SrV4O8 in P-1, (011) slab
functional: ML-r²SCAN+U
estimated gap at face: 0.51 eV

LiCd2GaS4 in I-4, cadmium on the lithium site
functional: ML-HSE06
remark: further charges may be stable
transition level below conduction band (+1/0): 0.05 eV